- HfTaN<sub>4</sub> in P6/mmm, (10-13) surface: ML-DFT-r2SCAN E<sub>vac</sub> − E<sub>F</sub> 5.06 eV
- Ba<sub>6</sub>Sr<sub>3</sub>Al<sub>9</sub>Ga<sub>2</sub>Ag<sub>4</sub> in R-3m: ML-DFT-r2SCAN bare plasma frequency ω<sub>pl</sub> 2.10 eV
- Ba<sub>2</sub>Cu<sub>2</sub>HfS<sub>5</sub> in C2/m: ML-DFT-r2SCAN G 33.0 GPa
- CdSnAsP in I2<sub>1</sub>2<sub>1</sub>2<sub>1</sub>, substitutional terbium impurity at the cadmium site (Tb<sub>Cd</sub>): ML-r2SCAN+rVV10 with HSE06 band edges (remark: further charges may be stable; 4f levels left out) (0/+1) level relative to the valence band maximum 0.72 eV
- BaNi<sub>2</sub>Cu in I-42m: ML-DFT-r2SCAN bulk elastic modulus 62 GPa
- SrHBr(001)/KTbS<sub>2</sub>(10-14) heterojunction: ML-r2SCAN+rVV10 with HSE06 band edges (remark: 4f levels left out) band offset VBM(SrHBr) − VBM(KTbS<sub>2</sub>) -1.11 eV
- MgBe deposited on amorphous SiO<sub>2</sub>: ML-DFT-r2SCAN (remark: a learned potential made the glass; this method failed a lab check) eWF 3.34 eV
- amorphous Ge24Sb21Ga5Se50: ML-DFT-r2SCAN (remark: a learned potential made the glass) static relative permittivity 21.9